According to ML-PBE0, Na₅AlZnGeO₇ (P-1) has an estimated Eg of 5.1 eV.
According to ML-hybrid DFT (HSE06), ZnCdGe₂F₈ (Pnna) has an estimated Eg of 4.9 eV.
According to ML-hybrid DFT (HSE06), Ge₁₂H₂₄N₂O₆Cr₂V (P1) has an estimated Eg of 2.2 eV.
According to ML-hybrid DFT (HSE06), NaSr(SO₄)₂·H₂O (P2₁/c) has an estimated Eg of 7.2 eV.
At the ML-hybrid DFT (HSE06) level, RbCl·H₂O (Pmm2) shows an estimated Eg of 6.3 eV.
At the ML-hybrid DFT (HSE06) level, CaCeAs2 (R-3m) shows an estimated Eg of 1.2 eV.
According to ML-hybrid DFT (HSE06), Ba₂BeH₂S₂ (I4/mmm) has an estimated Eg of 3.2 eV.
According to ML-hybrid DFT (HSE06), Ag6ZnBe2Si3Se12 (P1) has an estimated Eg of 2.3 eV.
At the ML-hybrid DFT (HSE06) level, CsMnP₂S₇ (C2) shows an estimated Eg of 0.8 eV.
At the ML-hybrid DFT (HSE06) level, Be₃PtTe₄ (Cmme) shows an estimated Eg of 1.2 eV.
At the ML-DD-RSH-CAM with spin-orbit coupling level, Mg₁₂Zn₃HgSe₁₆ (P-3m1) shows an estimated Eg of 2.1 eV.
At the ML-hybrid DFT (HSE06) level, CsPbAsS₄ (P2₁) shows an estimated Eg of 2.7 eV.
At the ML-HSEsol level, Ba₃SrSc₂Pa₂O₁₂ (Pn-3m) shows an estimated Eg of 5.1 eV.
According to ML-hybrid DFT (HSE06), Ba₂CuInS₄ (P2₁) has an estimated Eg of 2.5 eV.
According to ML-DD-r2SCANH with spin-orbit coupling, Cs₂PdI₄ (P4/mmm) has an estimated Eg of 3.1 eV.
At the ML-hybrid DFT (HSE06) level, K₂CdSBr₂ (Cmc2₁) shows an estimated Eg of 3.6 eV.
At the ML-hybrid DFT (HSE06) level, C₂₄H₃₀O₁₈P₆Sn₂ (P-1) shows an estimated Eg of 4.5 eV.
At the ML-hybrid DFT (HSE06) level, Hf₃BN₅ (Pbam) shows an estimated Eg of 1.5 eV.
According to ML-hybrid DFT (HSE06), TlIn(SeO₄)₂ (R-3) has an estimated Eg of 4.6 eV.
At the ML-hybrid DFT (HSE06) level, BaCu₄Se₄ (I4/m) shows an estimated Eg of 0.0 eV.
According to ML-hybrid DFT (HSE06), SnRhNbO₆ (P-31c) has an estimated Eg of 2.7 eV.
At the ML-hybrid DFT (HSE06) level, Na8PuO6 (Cmcm) shows an estimated Eg of 2.7 eV.
At the ML-hybrid DFT (HSE06) level, ZnInGaS₄ (I-4) shows an estimated Eg of 3.0 eV.
At the ML-hybrid DFT (HSE06) level, FrPtCl₃ (R3m) shows an estimated Eg of 3.2 eV.
According to ML-HSE06+D3, NaMg₂BiTe (Pnma) has an estimated Eg of 1.3 eV.
According to ML-hybrid DFT (HSE06), K₂PbMgO₄ (P2/m) has an estimated Eg of 2.7 eV.
According to ML-hybrid DFT (HSE06), CuAlSi₂TeS₅ (P2) has an estimated Eg of 2.6 eV.
According to ML-hybrid DFT (HSE06), BaLa₂Al₂TiO₉ (P3c1) has an estimated Eg of 4.7 eV.
According to ML-hybrid DFT (HSE06), LaRuAs₂O₇ (P2₁/c) has an estimated Eg of 2.4 eV.
According to ML-hybrid DFT (HSE06), MgHgS₂ (C2/c) has an estimated Eg of 2.9 eV.
According to ML-hybrid DFT (HSE06), Sr₂GeZrO₆ (P4/mmm) has an estimated Eg of 3.6 eV.
According to ML-GW (G0W0 from r2SCAN), PrMoN₃ (Cmcm) (remark: 4f levels left out) has an estimated Eg of 1.9 eV.